* PtSi(011)–Cu3Au(111) interface: ML-r2SCAN+rVV10 (remark: this method failed a lab check) work of separation W_sep 2.59 J m-2
* Ta2O5(110)–Rh(001) interface: ML-r2SCAN+rVV10 (remark: this method failed a lab check) work of separation W_sep 1.50 J m-2